Properties predicted by machine learning for real and hypothetical materials (not simulated directly)

[ML-HSE06 with spin-orbit coupling where it matters, over all directions] monoclinic NaZn2GaSe4 (space group Cm): average electron effective mass = 0.177 m₀